Estimated by a model fitted to DFT

- α-Al2O3, tantalum replacing an aluminum atom beside indium on the aluminum site: surrogate HSE06 (remark: shallow levels aren't counted) 0/-1 thermodynamic level (from VBM) 6.92 eV